Estimates for ideal, clean interfaces

Sc2O2S(0001) with an AlB2(0001) overlayer by estimated r²SCAN+rVV10 (remark: this method failed a lab check: work of separation) => work of separation 0.7 J/m²
Ta2C(01−12) (anti-CdI2 structure)–La(111) interface by estimated r²SCAN+rVV10 (remark: this method has passed no lab check, and failed one on pairs that react) => work of separation 3 J/m²
AgBr(111) with a V2MoO8(010) overlayer by estimated r²SCAN+rVV10 => work of separation 0.6 J/m²
t-ZrO2(001) with a rhombohedral GeTe(11-20) overlayer by estimated r²SCAN+rVV10 => work of separation 0.4 J/m²
BN(0001) (layered boron nitride structure)–W(110) interface by estimated r²SCAN+rVV10 (remark: this method failed its lab check) => work of separation 0.9 J/m²
AgTaF6(001) with a BaS(100) overlayer by estimated r²SCAN+rVV10 => work of separation 0.9 J/m²
Ba2ZrO4(001) with a CuAl(001) overlayer by estimated r²SCAN+rVV10 (remark: this method failed a lab check: work of separation) => work of separation 1.4 J/m²
Ta4N5(100) with a NbPd3(101) overlayer by estimated r²SCAN+rVV10 => work of separation 3.9 J/m²
B2O3(01-11) with a Ca(100) overlayer by estimated r²SCAN+rVV10 (remark: this method failed a lab check: work of separation) => work of separation 1 J/m²
Ir3Si4(100) with a ScGe2(001) overlayer by estimated r²SCAN+rVV10 => work of separation 2.5 J/m²
Gd2Sn2O7(110) with a Sr3P2O8(01-12) overlayer by estimated r²SCAN+rVV10 => work of separation 1.2 J/m²
Gd2BiO2(101) with a ZrN(100) overlayer by estimated r²SCAN+rVV10 => work of separation 1.4 J/m²
ThTe(100) with a Mo3Al2C(110) overlayer by estimated r²SCAN+rVV10 => work of separation 4.1 J/m²
AlInN2(010) [wurtzite (10-10)] with an AlPO4(10-10) overlayer by estimated r²SCAN+rVV10 => work of separation 1.2 J/m²
Im-3m Ta(110) on P21212 Pd7Se4(010) by estimated r²SCAN+rVV10 => work of separation 3.9 J/m²
Pm-3m YbHg(110) on P4/mmm K2PdCl4(001) by estimated r²SCAN+rVV10 (remark: this method failed a lab check: work of separation) => work of separation 1.7 J/m²
Sb2S3(100) with an YScO3(100) overlayer by estimated r²SCAN+rVV10 => work of separation 0.6 J/m²
Im-3m V(110) on P-62m Pt2Ge(10-11) by estimated r²SCAN+rVV10 => work of separation 4.9 J/m²
Fd-3m SrPd2(111) on Pm-3n V3Ge(110) by estimated r²SCAN+rVV10 => work of separation 2.7 J/m²
Ti2InN(0001) with a PdCoO2(0001) overlayer by estimated r²SCAN+rVV10 => work of separation 6.8 J/m²
NiF2(100) with an Ir2P(110) overlayer by estimated r²SCAN+rVV10 (remark: this method failed a lab check: work of separation) => work of separation 0.6 J/m²
Fm-3m Th(100) on I4/mcm Mo5Si3(110) by estimated r²SCAN+rVV10 => work of separation 3.2 J/m²
SnS2(0001) with a Ti8C5(0001) overlayer by estimated r²SCAN+rVV10 (remark: this method failed a lab check: work of separation) => work of separation 4 J/m²
SrMoO3(110) (cubic perovskite structure)–Ir(111) interface by estimated r²SCAN+rVV10 (remark: this method has passed no lab check, and failed one on pairs that react) => work of separation 2.3 J/m²